AlAu2Mg6 (Immm) / ML-r²SCAN / imaginary dielectric function ε2 (interband only) at 2 eV 15.2
Ru3SiY2 (P63/mmc) / ML-r²SCAN / imaginary dielectric function ε2 (interband only) at 2 eV 23.9
CN2Sc8 (C2/m) / ML-r²SCAN / imaginary dielectric function ε2 (interband only) at 2 eV 10.8
Sr4Ga8MoRu3Pt4 (I-4m2) / ML-r²SCAN / imaginary dielectric function ε2 (interband only) at 2 eV 18.7
FeIrRhTa (I-4m2) / ML-r²SCAN / imaginary dielectric function ε2 (interband only) at 2 eV 26.9
PtRh3Zr4 (Pm) / ML-r²SCAN / imaginary dielectric function ε2 (interband only) at 2 eV 21.1
Ga4IrPt2 (C2/m) / ML-r²SCAN / imaginary dielectric function ε2 (interband only) at 2 eV 15.6
Au3Hf2Ir (P63/mmc) / ML-r²SCAN / imaginary dielectric function ε2 (interband only) at 2 eV 20.0
Ca3Mn2 (Immm) / ML-r²SCAN / imaginary dielectric function ε2 (interband only) at 2 eV 10.5
Y5PSe4 (I4/mmm) / ML-r²SCAN / imaginary dielectric function ε2 (interband only) at 2 eV 2.24
HfRu4Y3 (R-3m) / ML-r²SCAN / imaginary dielectric function ε2 (interband only) at 2 eV 13.9
Bi3CuSn8 (P3m1) / ML-r²SCAN / imaginary dielectric function ε2 (interband only) at 2 eV 26.0